# Surrogate-model predictions

an ML model of a learned potential run on glassy Se-Si-Ge (16 at.% Si and 15 at.% Ge, balance Se) finished: mass density ρm = 3.43 g/cm3